* β-Al0.25In0.25Ga1.5O3/β-Al1.5In0.25Ga0.25O3 heterojunction, strained to β-Al0.75In0.25GaO3 (010): an ML model of a dielectric-dependent hybrid + SOC (remark: this method failed a lab check) conduction band offset of β-Al1.5In0.25Ga0.25O3 with respect to β-Al0.25In0.25Ga1.5O3 1.0 eV
* TaN(110)–1L-WSi2N4 interface: ML-r2SCAN+rVV10 with HSE06 band edges (remark: this method failed a lab check) n-type Schottky barrier 0.5 eV
* amorphous Hf0.46Zr0.4Ti0.14O1.381N0.413: ML-r2SCAN+rVV10 (remark: a learned potential made the glass) energy of formation -3.2 eV/atom
* hexagonal TaSi2(0001) on a tetragonal NbAs(001) substrate: ML-r2SCAN+rVV10 (remark: this method failed a lab check) work of separation W_sep 4.8 J m⁻²
* Sc3Mg4Ge2 (space group P-6): ML-r2SCAN+rVV10 bulk modulus 65 GPa
* AgFe5O8 (space group F-43m): ML-PBEsol+U (remark: without LO-TO splitting) ω_max(Γ) 654 cm⁻¹
* Ba2InNbO6 (space group Fm-3m), neutral Ba vacancy, Ba-rich: ML-r2SCAN ΔE_f 9.8 eV
* Hf3CAs (space group Cmcm): ML-r2SCAN elastic shear modulus 107 GPa